Predictions of a model fitted to DFT for known or invented materials (not calculations).

Calculations on melt-quenched amorphous Ge0.33Sb0.35Se0.32 with ML-r2SCAN with HSE06's shift (remark: a learned potential made the glass; this method failed a lab check) yield a predicted Tauc gap of 0.39 eV.